Estimated by a model fitted to DFT

rhombohedral Sb(0001) with an orthorhombic Hf3AlN(001) overlayer was studied in estimated r2SCAN+rVV10, where its ideal work of separation (W_sep) equals 1.74 J/m^2.

P63/mmc ZrNi3(10-10) on Fm-3m Cu(100) was studied in estimated r2SCAN+rVV10, where its ideal work of separation (W_sep) equals 3.95 J/m^2.

Within estimated r2SCAN+rVV10, the ZrSiO4(101) (zircon structure)/TiN(001) interface (remark: this method failed a lab check: a work of adhesion's change between two substrates) is found to have a separation work of 1.26 J/m^2.

Within estimated r2SCAN+rVV10, rhombohedral Sr2NI(0001) with an anti-Ruddlesden–Popper Ca4Bi2O(001) overlayer is found to have an ideal work of separation (W_sep) of 0.23 J/m^2.